Machine-learning estimates, not calculations

ML-HSE06 predicts that the Co_i-Li_i complex in litharge-type SnO has a binding energy, neutral complex from neutral partners of -0.06 eV.
ML-estimated HSE06 predicts that Be at a Ga site next to Zr on the Ga site in zinc-blende GaAs has a binding energy evaluated at the conduction band's bottom of 0.31 eV.
surrogate DFT-HSE06 predicts that a defect pair of a vanadium interstitial and a Co interstitial in wurtzite zinc oxide (P6_3mc) has a binding energy E_b (isolated defects minus complex) for E_F = E_v + E_g/2 of -0.78 eV.
estimated HSE06 gives the I_S-Mn_i complex in zinc-blende ZnS (F-43m) a binding energy (positive if they attract) (I_S(+1) + Mn_i(+1) → I_S–Mn_i(+2)) of -0.29 eV.
ML-HSE06 predicts that the Ga_Zr-Cu_i complex in monoclinic ZrO2 has a binding energy associated with Ga_Zr(-1) + Cu_i(+2) → Ga_Zr–Cu_i(+1) of 1.17 eV.
estimated HSE06 predicts that a single Ga atom replacing O as a nearest neighbour of substitutional C on the Al site in corundum (Al2O3) (remark: shallow levels aren't counted) has a +2/0 level, VBM-referenced of 3.4 eV.
estimated HSE06 predicts that P on C's site next to S on Si's site in 4H-SiC (remark: shallow levels aren't counted) has a +3/+2 level, VBM-referenced of 0.99 eV.
ML-HSE06 predicts that Be at a site normally held by In and the Sb-on-In substitution on neighbouring sites in zinc-blende InP has a binding energy, neutral complex from neutral partners of 1.69 eV.